ML-r²SCAN+rVV10 and r²SCAN predicts that CdCaSb$_2$ (space group Cc) has a ⟨ħω_LO⟩ of 18.7 meV.
ML-DD-r²SCANH with spin-orbit coupling predicts that Ag$_2$SeO$_4$ (space group C2/c) has an E$_g$^dir − E$_g$ (DD-r2SCANH) of 0.074 eV.
ML-r²SCAN+rVV10 gives NaGaTe₂ (space group I4/mcm) an estimated E$_g$^SOC of 0.41 eV.
ML-r²SCAN+rVV10 and r²SCAN predicts that SrRaBaAsP (space group C2/c) has an electron-polaron mass m$_{pol}$ of 0.369 mₑ.
ML-DFT-HSE06 gives In(SeO₃)Br (space group Pbca) an estimated E$_g$^SOC of 4.48 eV.
ML-DFT-r2SCAN predicts that Ni$_2$Be$_3$Ca$_4$N$_6$ (space group R3) has a constant-volume specific heat (Cv, 298 K) of 0.690 J/(g K).
ML-DFT-r2SCAN gives Zn$_2$NiMn (space group C2/m) a magnetization of 0.861 T.
ML-r²SCAN+U shifted to the HSE06 gap predicts that CuMn2V3(PO4)6 (space group P1) has a lowest photon energy with direct absorption coefficient α$_{dir}$ ≥ 1 μm⁻¹ of 2.31 eV.
ML-DFT-HSE06 predicts that HfInO$_2$N (space group I2$_1$2$_1$2$_1$) has an estimated smallest direct band-gap energy E$_g$,dir of 3.15 eV.
ML-DFT-r2SCAN predicts that KBi3O4Cl2 (space group Amm2) has a valence-band separation E$_{v1}$ − E$_{v2}$ of 0.313 eV.
ML-DFT-r2SCAN gives Sn$_2$InPd$_9$ (space group P4/mmm) a r.m.s. Fermi speed of 3.63 ×10⁵ m/s.
ML-r²SCAN+rVV10 gives Na₆YScBr₁₂ (space group P1̄) a band-gap shift per unit pressure of -17 meV/GPa.
ML-DFT-r2SCAN predicts that Mn$_4$ZnAgS$_8$ (space group P$\bar{1}$) has a width of the largest phonon bandgap of 6 1/cm.
ML-DFT-r2SCAN predicts that MgAsNiAl (space group F$\bar{4}$3m) has an absorptance averaged over the solar spectrum in the opaque limit of 46.0 %.
ML-r²SCAN + SOC gives Cr3Au2Br11 (space group P21/c) a valence-band spin splitting of 0.00 meV.
ML-DFT-r2SCAN gives Ni$_7$Sr$_3$P$_2$ (space group R$\bar{3}$m) an unscreened Drude plasma frequency ħω_p of 2.67 eV.
ML-r²SCAN shifted to the HSE06 gap gives Sr$_2$TaO$_6$H$_3$ (space group P$\bar{6}$2m) an ideal solar cell efficiency η (thickness L = 0.5 μm, direct absorption) of 0.0 %.
ML-DFT-r2SCAN predicts that ScInSb$_2$Pd$_2$ (space group P3m1) has a cohesive energy of 4.00 eV/atom.
ML-r²SCAN + SOC gives (CH$_4$)$_2$SO$_4$ (space group Pnma) a CB spin splitting of 0.0 meV.
ML-r²SCAN+rVV10 predicts that a LaB$_6$(111)/PbSe(100) stack, fit 2 has a shortest interfacial contact distance of 2.60 Å.
ML-DFT-r2SCAN predicts that PdNi$_3$ (space group I4/mmm) has an elastic tensor component C$_{13}$ of 162 GPa.
ML-r²SCAN+rVV10 predicts that NaAgSiS3 (space group Cc) (at 300 K) has a heat-capacity-weighted relative anharmonic linewidth (% of phonon frequency) of 6.76.
ML-r²SCAN+rVV10 predicts that a Ni$_3$C(01$\bar{1}$2)/cubic CdSe(110) stack has a shortest interfacial contact distance of 2.31 Å.
ML-DFT-r2SCAN predicts that CoSr$_3$Te$_5$ (space group I4/mcm) has a min(E$_{non}$-FM) − E$_{FM}$ of -10 meV per magnetic atom.